{"compound": "Ta2B/α-Ga2O3(0001) interface", "method": "ML-DFT (r2SCAN)", "interface energy [J/m²]": -1.06}
{"compound": "TlTaF6", "space_group": "C2/c", "method": "ML-r²SCAN+rVV10", "mean electron mass [electron masses]": 6.3}